These calculated values have been blurred a little, so none is exact

sapphire (Al2O3), Zn substituting for Al next to Zn substituting for Al (Zn_{Al}–Zn_{Al}) / approximate HSE / transition level above valence band (+1/0): 0.92 eV
2H-AlN, B substituting for Al next to B substituting for Al (B_{Al}–B_{Al}) / approximate HSE (remark: some electrons of B_Al–B_Al(-2) may be the host's own) / transition level above valence band (0/-2): 4.83 eV
4H-SiC, Cl substituting for C next to antisite C on the Si sublattice (Cl_{C}–C_{Si}) / approximate HSE (remark: C_Si–Cl_C can rearrange into a lower defect) / transition level above valence band (+1/0): 2.74 eV
monoclinic HfO2 [P21/c, no. 14], O-site vacancy next to S substituting for O (V_{O}–S_{O}) / approximate HSE (remark: S_O–v_O(+6) is lower with its parts further apart; S_O–v_O(+6) has rearranged away from the named sites; S_O–v_O(+6) may not be converged; the host may rearrange around S_O–v_O(+6); a level of S_O–v_O may be missing) / transition level above valence band (+6/+4): 0.93 eV
wurtzite GaN [P63mc], vacancy of Ga next to a vacancy of N / approximate HSE (remark: a lower state of v_Ga–v_N(+2) may be missing) / transition level above valence band (+3/+2): -0.25 eV